Surrogate-model predictions

Formula, Functional, Remark, Work of separation [J/m²]
Pt3Sn(111) coating on zircon-structured YVO4(100), estimated r2SCAN+rVV10, this method failed a lab check: a work of adhesion's change between two substrates, 0.63
rhombohedral GeTe(11-20) on Ca2AsI(10-14), estimated r2SCAN+rVV10, -, 0.63
Pd2B(010) on CuScS2(11-20), estimated r2SCAN+rVV10, this method failed a lab check: work of separation, 1.4
Mo2C(111) on WB(001), estimated r2SCAN+rVV10, -, 4.06
AgMg(110) coating on litharge-structured SnO(001), estimated r2SCAN+rVV10, this method failed a lab check: a work of adhesion's change between two substrates, 0.49
TaAs(101) on K2PtS2(011), estimated r2SCAN+rVV10, this method failed a lab check: work of separation, 0.58
Bi(0001) coating on Al2O3(11−20) (corundum type), estimated r2SCAN+rVV10, this method failed a lab check: a work of adhesion's change between two substrates, 0.37
Na(111) on ThRh3(111), estimated r2SCAN+rVV10, -, 1.5
CoAl(110) coating on X1 oxyorthosilicate-structured La2SiO5(−101), estimated r2SCAN+rVV10, this method failed a lab check: a work of adhesion's change between two substrates, 1.26
Ti2C(111) on V3B2(110), estimated r2SCAN+rVV10, -, 5.68
V8N(100) on CaS(100), estimated r2SCAN+rVV10, this method failed a lab check: work of separation, 1.55
HfSi(001) on Bi(01-12), estimated r2SCAN+rVV10, -, 1.44
Zr5Ge3(10-10) on Hf5Si3(10-10), estimated r2SCAN+rVV10, -, 4.81
IrGe(011) on AlNbO4(20-1), estimated r2SCAN+rVV10, this method failed a lab check: work of separation, 0.58
TiAl(101) on Ti(0001), estimated r2SCAN+rVV10, -, 4.38
VRh3(100) on LuRh2(100), estimated r2SCAN+rVV10, -, 4.89
ZrTe(11-20) on NdTe(100), estimated r2SCAN+rVV10, -, 1.03
P6/mmm SrAg5(0001) on Pm-3m TmAu(111), estimated r2SCAN+rVV10, -, 2.12
Ag3PO4(100) on cubic CuI(100), estimated r2SCAN+rVV10, -, 0.69
BaPd(111) on In4Se3(100), estimated r2SCAN+rVV10, this method failed a lab check: work of separation, 1.47
LaH2(110) on TiSe(10-10), estimated r2SCAN+rVV10, -, 0.99
Nb2GaC(10-10) on ZrMo2(110), estimated r2SCAN+rVV10, -, 3.52
Pd3Sn(110) on SrHg(111), estimated r2SCAN+rVV10, -, 2.36
bcc W(110) on K2PdCl4(001), estimated r2SCAN+rVV10, this method failed a lab check: work of separation, 0.2